CsYW2O8 [P-3m1] | ML-r2SCAN meta-GGA | θ_D (from mean phonon frequency) 659 K
manganese platinum oxide Mn2PtO6 [Pbcn] | ML-r2SCAN+U | mean vibrational frequency 425 1/cm
barium silver arsenide BaAgAs [P-6m2] | ML-r2SCAN+rVV10 | volume per atom 27.8 Å3/atom
NH4Zn2(BO3)F2 [R3] | ML-r2SCAN+rVV10 | lattice vibrational free energy at 600 K 63 meV atom⁻¹
Li-La-Al-Ag compound Li7LaAl51Ag4 [Fm-3m] | ML-r2SCAN meta-GGA | optical reflectivity R at 450 nm 77.6 %
Hf-Ir-Au compound HfIr6Au5 [P3m1] | ML-r2SCAN meta-GGA | volume-specific absorption cross-section σ_abs/V of a small sphere in H₂O (700–1350 nm) 3.01 μm²/μm³
yttrium copper silicide YCu9Si3 [C2/m] | ML-r2SCAN meta-GGA | real dielectric function ε_1(633 nm) -5.5
Ba-Au-Rh-V compound Ba2Au6RhV [R-3c] | ML-r2SCAN meta-GGA | single-crystal elastic constant C13 62 GPa
PtTeSe2 [C2/m] | ML-r2SCAN meta-GGA | optical reflectivity R at 650 nm 54.0 %
YAs3Se6 [P2_1/m] | ML-r2SCAN+rVV10 and r2SCAN | integrated intensity of the strongest infrared absorption band 876 km/mol
Ca-Fe-Ga compound Ca3Fe2Ga4 [Pbam] | ML-r2SCAN meta-GGA (remark: probably metallic, and in good metals electrons carry most of the heat) | κ_ph,min 0.745 W/m·K
Fe2Br3F [C2/m] | ML-r2SCAN+U+rVV10 | largest spin magnetic moment in an atom-centered sphere 3.53 μB
Ta-Th-Al compound TaTh2Al2 [P4/mbm] | ML-r2SCAN meta-GGA | single-crystal elastic constant C11 146 GPa
Mg2Sn2SbP3 [C2] | ML-r2SCAN+rVV10 shifted to the HSE06 gap | direct-transition absorption onset at α = 10 × 10⁴ cm⁻¹ 2.33 eV
Ac2La2Zn5In2Ge3 [P4mm] | ML-r2SCAN meta-GGA | optical reflectivity R at 633 nm 54.8 %
manganese cobalt gallium nitride Mn6CoGaN2 [Fm-3m] | ML-r2SCAN meta-GGA | Fermi-level spin polarization -25 %